A fitted model's guesses for materials that may not exist (not simulated directly)

[ML-r²SCAN+rVV10] Au(111) on WSi2(001) (molybdenum disilicide structure) (remark: this method failed a lab check): work of adhesion (capped at twice the metal surface energy) = 2.49 J m⁻²
[ML-r²SCAN+rVV10] Rh (001) deposited on YAlO3 (010) (orthorhombic perovskite type) (remark: this method failed a lab check): work of adhesion (capped at twice the metal surface energy) = 2.30 J m⁻²
[ML-r²SCAN+rVV10] Sb (0001) deposited on B-ended ZrB2 (0001) (aluminium diboride type) (remark: this method failed a lab check): work of adhesion (capped at twice the metal surface energy) = 0.58 J m⁻²
[ML-r²SCAN+rVV10] Cu(111) on HfGeO4(001) (scheelite structure) (remark: this method failed a lab check): work of adhesion (capped at twice the metal surface energy) = 0.82 J m⁻²
[ML-r²SCAN+rVV10] Os (0001) deposited on YAlO3 (001) (orthorhombic perovskite type) (remark: this method failed a lab check): work of adhesion (capped at twice the metal surface energy) = 1.70 J m⁻²
[ML-r²SCAN+rVV10] Zn (0001) deposited on Bi2O3 (−101) (bismite type) (remark: this method failed a lab check): work of adhesion (capped at twice the metal surface energy) = 0.60 J m⁻²
[ML-r²SCAN+rVV10] Ir (111) deposited on KBr (001) (rock salt type) (remark: this method failed a lab check): work of adhesion (capped at twice the metal surface energy) = 0.493 J m⁻²
[ML-r²SCAN+rVV10] RuAl (110) deposited on MgTiO3 (0001) (ilmenite type) (remark: this method failed a lab check): work of adhesion (capped at twice the metal surface energy) = 1.03 J m⁻²
[ML-r²SCAN+rVV10] Cu (001) deposited on LiF (001) (rock salt type) (remark: this method failed a lab check): work of adhesion (capped at twice the metal surface energy) = 0.378 J m⁻²
[ML-r²SCAN+rVV10] Co (0001) deposited on BaWO4 (101) (scheelite type) (remark: this method failed a lab check): work of adhesion (capped at twice the metal surface energy) = 0.59 J m⁻²
[ML-r²SCAN+rVV10] Ti(0001) on Ti-ended TiB2(0001) (aluminium diboride structure) (remark: this method failed a lab check): work of adhesion (capped at twice the metal surface energy) = 4.80 J m⁻²
[ML-r²SCAN+rVV10] CuZn(110) on V2C(110) (ζ-Fe2N structure) (remark: this method failed a lab check): work of adhesion (capped at twice the metal surface energy) = 3.29 J m⁻²